Surrogate-model predictions

the AgMg (110)/LiAlO2 (100) interface was studied in surrogate r2SCAN+rVV10 (remark: this method failed a lab check: a work of adhesion's change between two substrates), where its work of separation equals 0.47 J/m².
Within surrogate r2SCAN+rVV10, orthorhombic Ru4Si3 (001)/trigonal SrZn2P2 (10-11) (remark: this method failed a lab check: work of separation) is found to have a work of separation of 1.73 J/m².
B2 SmRh (111)/cubic InAs (110) was studied in surrogate r2SCAN+rVV10 (remark: this method failed a lab check: work of separation), where its work of separation equals 2.18 J/m².
cubic Mg2Sn (110)/orthorhombic BeSiN2 (010) was studied in surrogate r2SCAN+rVV10, where its work of separation equals 1.24 J/m².